Estimates, from a fitted model

For each compound: ML-estimated unit-cell parameter c [Å]; ML-estimated bulk modulus [GPa]
V2PdS6 (P-31m): 5.12 48.2
CeGe0.2Si0.8Os (P4/nmm, tetragonal): 7.88 94
Sc5Pt4P4 (I4/m): 5.05 155
CoBr3 (R-3, rhombohedral): 14.65 17.7
Rb(CoP)2 (I4/mmm, tetragonal): 13.86 59
SrYbSn4N7 (P63mc, hexagonal): 11.46 142
AgZn2Ga0.98Al0.02Se4 (I-42m, tetragonal): 11.03 58
Na0.1Cu0.9Zn4Al8 (I4/mmm): 8.79 83
Ti4.92Si2.768In0.0156Al0.2964 (P63/mcm, hexagonal): 5.42 137
Co3Sn2Se0.09O1.91 (R-3m, rhombohedral): 15.91 128
NiH3Se6 (P6322, hexagonal): 8.67 23.7
CeTiSi3 (P63/mmc): 6.56 110
CsVH8N2O8 (I-42m): 9.06 20.5
Tb2LuBrO4 (P4/mmm): 10.60 88
Ba5In4Sn5 (P4nc, tetragonal): 10.21 34.1
CaCr2 (I4/mmm): 8.11 68
SrPd2S2 (I4/mmm, tetragonal): 9.23 82
Ba3YbGd3O9 (P63cm): 12.73 109
BaAs2C2O2 (R3c, rhombohedral): 10.78 24.0
Sc3ZrBi5 (P63/mcm, hexagonal): 6.39 70
V0.23Ta0.77Se2 (P63/mmc, hexagonal): 19.09 47.1
Ho6Sn2O (P-3m1, trigonal): 7.23 74
RbCr(SeO4)2 (P-3, trigonal): 11.63 30.6
BaFe2As1.94P0.06 (I4/mmm, tetragonal): 13.71 69